None of the values below was calculated or measured; each is a machine-learned estimate of what the named method would yield. Some random noise has been added.

In the case of Be on a host lattice site at the junction of YTe and Si(111) (remark: an idealized interface), the segregation energy (minimum dopant energy over interface sites minus its energy within the semiconductor) from estimated r2SCAN is -1.7 eV.
In the case of the defect in Ge (Fd-3m) made by adding the Fe interstitial to the vacancy-dopant cluster As2V (remark: all defects neutral), the incremental interstitial binding energy from estimated HSE06 is 3.6 eV.
Estimated interface segregation energy (referenced to the dopant inside the semiconductor, negative if the best interface site attracts it) for an interstitial Fe atom at the junction of Pt and Si(110) (remark: an idealized interface) (estimated r2SCAN): -1.9 eV.
Estimated best-site segregation energy for an extra S atom between lattice sites at the Si(111) face beneath a layer of VIr (relaxed from COD 2310206) (remark: an idealized interface) (estimated r2SCAN): about -2.6 eV.
Checked the estimated HSE06 interstitial binding energy (relative to the existing neutral cluster and a distant neutral interstitial, positive if bound) for interstitial Zn bound to a dopant-vacancy complex of composition Bi3V in Si (Fd-3m) and got 3.0 eV.
Checked the estimated HSE06 binding energy (drop in energy from two distant neutral defects to one neutral pair) for the nearest-neighbour configuration of substitutional Br on the Se site and a single F atom replacing Se in monolayer WSe2 and got 1.0 eV.
Here the neutral complex binding energy for Na occupying one Ce site and As occupying one O site in adjacent positions in the CeO2 (Fm-3m) lattice is given by estimated HSE06 as about 3.5 eV.
The neutral complex binding energy for rock-salt MgO with a single Al interstitial sitting right next to N substituting for O, according to estimated HSE06, is 5.3 eV.
Estimated HSE06 binding energy (drop in energy from two distant neutral defects to one neutral pair) for H on the S sublattice with S at an interstitial site as its nearest neighbour in bulk 2H-WS2: 4.3 eV.
We report the estimated r2SCAN interfacial segregation energy (energy at the preferred interface site, taking the semiconductor interior as zero) for Bi on a host lattice site at the interface between YPb2 (relaxed from COD 1523371) and Si(001) (remark: an idealized interface) as about -1.7 eV.
In estimated r2SCAN+rVV10, the relaxed interfacial work of separation associated with Re(0001) on monoclinic tungsten trioxide-type WO3(010) with Al at a coverage of 0.59 ML trapped beneath the film (remark: this method failed a lab check: a work of adhesion's change between two substrates) is 1.9 J/m2.
Evaluating the relaxed film-substrate work of separation for the Pb(001)/X2 oxyorthosilicate-type Y2SiO5(001) junction incorporating S at a coverage of 1.00 ML (remark: this method failed a lab check: a work of adhesion's change between two substrates) with estimated r2SCAN+rVV10 gives 0.7 J/m².
Checked the estimated HSE06 pair binding energy for the C interstitial and a single Co atom replacing Ge on neighbouring sites in SiGe (remark: all defects neutral) and got 1.90 eV.
